Machine-learning estimates for real and hypothetical materials (not calculations):

Cs3OCl [Pnma]
functional: ML-DFT (r2SCAN)
compression modulus: 15 GPa

Rb3BeBr2 [Immm]
functional: ML-r2SCAN+rVV10
electron band mass: 0.6 m_e

Al0.3125In0.6875P/Ga0.25Al0.75P interface, coherently strained to (001)-oriented GaAs
functional: ML-HSE06 + spin-orbit coupling
remark: this method failed a lab check
band offset CBM(Al0.75Ga0.25P) − CBM(In0.6875Al0.3125P): -0.4 eV

Li5Tl3Ge3As4O19 (010) [P2/m], from the bulk band edges
functional: ML-hybrid DFT (HSE06)
E_vac − E_VBM: 6.8 eV